# Approximate values from a learned model for possibly hypothetical materials

Formula; Space group; Functional; Plasma frequency [eV]
intermetallic La3Nb8Mg24; No. 12; ML-DFT (r2SCAN); 2.08
intermetallic Y5PdGa2; No. 55; ML-DFT (r2SCAN); 1.87